Predictions of a model fitted to DFT for materials that may not exist (not calculations):

Calculations on Na substituting for Ca in anti-K2NiF4-type Bi2Ca4O with an ML model of the study of a defect (r2SCAN+rVV10, against HSE06's band edges) (remark: further charges may be stable) yield a defect formation enthalpy at mid-gap EF under the growth conditions most favourable to the defect of -0.26 eV.